Estimates for ideal, clean interfaces

ML-r²SCAN+rVV10 run on TaTe4(100)/CoF2(100) stack (remark: this method failed a lab check: work of separation) finished: ideal work of separation (W_sep) = 0.28 J/m^2